Crystal, Symmetry, Functional, Result
TiV3Sb2(PO4)6, P1, ML-r2SCAN+U, D_calc 3.67 g cm⁻³
triclinic C22H19CuGa3Si5S, "P1, #1", ML-r2SCAN+rVV10 shifted to the HSE06 gap, direct absorption coefficient at 589 nm 0.0 per μm
trigonal Hf3Te2Au, "P-3m1, #164", ML-rev-vdW-DF2, V/N 22.8 Å³/atom
orthorhombic La3Ag6Sb5, "Pmmn, #59", ML-r2SCAN, DOS at E_F with SOC 0.108 per eV per atom
Pd2Pt2Zn5, P-1, ML-r2SCAN, localised surface plasmon Q factor (−ε_1/ε_2) for 633 nm light 0.51
ZrBe2Al2SiN6, I-4, ML-r2SCAN, maximum longitudinal piezoelectric coefficient e_33* 0.85 C/m2
Hf2PdIr, P21/m, ML-r2SCAN, real part ε_1 of the complex permittivity for 633 nm light 1.3
monoclinic La2Pt7Al3, "P2/m, #10", ML-r2SCAN, V/N 18.3 Å³/atom
monoclinic La8Zn3Ir, "Cm, #8", ML-r2SCAN, V/N 30.5 Å³/atom
La3Ga3Co13Si3Pd2, P-6m2, ML-r2SCAN, imaginary part of the interband dielectric function at 2 eV 20.8
Ag2Ga2SeS3, C2, ML-r2SCAN, hole polaron effective mass 0.60 m0
Ge10K26O6P2Sn, P-1, ML-r2SCAN + spin-orbit coupling, spin splitting of the valence band 0.00 meV
orthorhombic Zr2TaCo12Ge3Se6, "Pmma, #51", ML-r2SCAN, smallest principal plasma frequency 0.45 eV
orthorhombic Sr3BPO7, "Pnma, #62", ML-r2SCAN+rVV10 shifted to the HSE06 gap, birefringence Δn at long wavelengths 0.0167
Cu2CdCSeTe3, Cm, ML-HSE06, refractive index anisotropy (Δn) 0.281
trigonal BaPb2Br6, "P-31m, #162", ML-HSE06, estimated E_gap with SO coupling 3.35 eV
hexagonal TaCo6Si6, "P6/mmm, #191", ML-r2SCAN, magnitude of the spin polarisation P at the Fermi energy 3.0 %
monoclinic H7Ni8CrO16, "C2/m, #12", ML-r2SCAN+U, net magnetization 0.151 T
monoclinic SrSO3, "P21/c, #14", ML-r2SCAN + spin-orbit coupling, conduction-band spin splitting 0.0 meV
InP4, C2/m, ML-r2SCAN+rVV10, Young's modulus E 74 GPa
tetragonal Y2Pd3IrP4, "P-4m2, #115", ML-r2SCAN, solar absorptance of an opaque sample 46.3 %
tetragonal Ba2Cu3GaSn4, "I41/acd, #142", ML-r2SCAN, imaginary part of the interband dielectric function at 1.5 eV 16.3
Cmc21 Ag2GeS3 (110) on top of I4/mmm NbGa3 (001), -, ML-r2SCAN+rVV10, shortest nearest-neighbor distance across the interface 2.37 angstrom
monoclinic PdSb, "P21/m, #11", ML-r2SCAN, imaginary part of the interband dielectric function at 1.5 eV 23.3